A machine-learned model estimated all of the following values to approximate the stated functional; they are not calculations or measurements. Some random noise has been added.

The surrogate HSE06 prediction for the pair stabilization energy (energy saved by combining two neutral defects into a neutral complex) of a pair of adjacent defects in silicon comprising one Cr atom in an interstitial position and Be on a host lattice site is 2.71 eV.
For Ta(110) in contact with molybdenum disilicide-type WSi2(101) across an interface containing 12.3 atoms/nm² of O (remark: not checked against measurements), the surrogate r2SCAN impurity-modified work of separation is 0.8 J/m2.
Here the neutral complex binding energy for a pair of adjacent defects in germanium comprising a single B interstitial and a single Cr interstitial is given by surrogate HSE06 as about 1.9 eV.
Modelling a vacancy decorated with three B on adjacent substitutional sites in germanium with a single Ru interstitial attached with surrogate HSE06, one finds that the trapping energy (energy released when the neutral cluster binds one more neutral interstitial) is about 4.54 eV.
Entry for a defect pair in Cu2O with an extra Al atom between lattice sites next to the Nb interstitial: surrogate HSE06 binding energy (drop in energy from two distant neutral defects to one neutral pair) = 1.85 eV.
We report the surrogate r2SCAN segregation energy for Ga occupying one Si site placed at the TiPt8-on-Si(110) interface (remark: an idealized interface) as -0.8 eV.
The segregation energy (negative when the best interface site is more stable than a site inside the semiconductor) that surrogate r2SCAN assigns to interstitial Cl at the Si(001) face beneath a layer of ScB12 (remark: an idealized interface) is about -4.53 eV.
Here the relaxed work of adhesion for BaO-ended BaTiO3(001) (cubic perovskite structure) covered first with Cl at a dose of 6.3e14 cm^-2 and then with Fe(110) (remark: this method failed a lab check: a work of adhesion's change between two substrates) is given by surrogate r2SCAN+rVV10 as 0.57 J/m².
Checked the surrogate r2SCAN work of separation after relaxation for the Cr(110)/sinoite-type Si2N2O(010) junction incorporating N at 9.3 atoms per nm² (remark: not checked against measurements) and got 1.6 J/m².
The table lists the surrogate r2SCAN+rVV10 work of separation after relaxation for S-ended 211 MAX-type Ti2SC(0001) covered first with 9.6 O atoms per square nanometre and then with Pt3Sn(111) (remark: this method has passed no lab check, and failed one on pairs that react) as 0.6 J/m².
Based on surrogate HSE06, the binding energy (cost of moving the two defects far apart, all species neutral) for one S atom in place of a host N atom and Br on the N sublattice side by side in Si3N4 (P63/m) is estimated at about 0.5 eV.
